Properties predicted by machine learning for real and hypothetical materials (not simulated directly)

With ML-r²SCAN with spin–orbit coupling, we obtain for F5 O2 P3 in P2/c a conduction-band spin-splitting coefficient α of 0.0000 eV Å. Calculations on K2AgCl3 in Pnma with ML-r²SCAN with spin–orbit coupling yield a conduction-band spin-splitting coefficient α of 0.0000 eV Å.